Surrogate-model predictions

1. β-DyH2(111) on CaF2-type NiSi2(111): ML-r²SCAN+rVV10 interfacial work of separation 2.59 J m⁻²
2. orthorhombic Zr3AlN(001) on monoclinic MoO2(010): ML-r²SCAN+rVV10 interfacial work of separation 2.89 J m⁻²